ML estimates for real and hypothetical materials.

monoclinic Ce2Nb16TcPd2 [P2_1/c, #14]
functional: ML-r²SCAN
elastic stiffness constant C11: 236 GPa

rhombohedral MnSn3Se8 [R-3m, #166]
functional: ML-r2SCAN+rVV10
elastic stiffness constant C11: 106 GPa

rhombohedral Pr6In5Tc2P [R3m, #160]
functional: ML-r2SCAN+rVV10
elastic stiffness constant C11: 103 GPa

hexagonal TaAg15Te13 [P6_122, #178]
functional: ML-r2SCAN+rVV10
elastic stiffness constant C11: 70 GPa

ZrMg2AgGa [I4mm]
functional: ML-r²SCAN
elastic stiffness constant C11: 107 GPa

SrHfV2WO11 [Cc]
functional: ML-r²SCAN
elastic stiffness constant C11: 122 GPa

cubic Ag6ZnO8 [Fm-3m, #225]
functional: ML-r²SCAN
elastic stiffness constant C11: 142 GPa

tetragonal Ba3Mg10GaPt2Au6 [P-42m, #111]
functional: ML-r²SCAN
elastic stiffness constant C11: 81 GPa

LaNi4Ge4 [I4/m]
functional: ML-r²SCAN
elastic stiffness constant C11: 175 GPa

tetragonal LaIr4Al6 [I-42m, #121]
functional: ML-r²SCAN
elastic stiffness constant C11: 219 GPa

hexagonal NaTl3Mo2O8 [P6_3mc, #186]
functional: ML-r²SCAN
elastic stiffness constant C11: 53 GPa

monoclinic BaNi2PbO5 [P2_1/c, #14]
functional: ML-r²SCAN
elastic stiffness constant C11: 156 GPa

MgPa12TiCr14O50 [P-1]
functional: ML-r2SCAN+U
elastic stiffness constant C11: 312 GPa

monoclinic Ba2RhNbO6 [P2_1/c, #14]
functional: ML-r²SCAN
elastic stiffness constant C11: 276 GPa

hexagonal Cr6GeBi2 [P-62m, #189]
functional: ML-r²SCAN
elastic stiffness constant C11: 118 GPa

monoclinic V2SnSi2 [C2/m, #12]
functional: ML-r²SCAN
elastic stiffness constant C11: 218 GPa